# Learned estimates of DFT results for materials that may not exist

- cubic Ir (iridium) (space group Fm-3m, #225), single calcium impurity atom: ML-r2SCAN E$_{sol}$ relative to the pure solute element 0.84 eV
- orthorhombic Al$_3$Sc$_3$Y$_2$ (space group Pmmm, #47): ML-r2SCAN rigidity modulus 42.5 GPa
- cubic Na$_2$O (sodium oxide) (space group Fd-3m, #227): ML-r2SCAN electronic dielectric permittivity ε$_{el}$ (r2SCAN meta-GGA) 2.71
- Mo3Tc (space group R3), (01-12) surface: ML-r2SCAN WF 4.28 eV